Within ML-r2SCAN, SrCu6W6 (space group Immm) is found to have an ωp,min of 2.32 eV.